Output of a DFT surrogate (not first-principles results):

According to ML-DFT (r2SCAN), Mn$_{2}$RhGa (P4/nmm) has a bulk elastic modulus of 125 GPa.
According to ML-r²SCAN+rVV10, LaAg$_{3}$Se$_{3}$ (R$\bar{3}$) has a bulk elastic modulus of 49.9 GPa.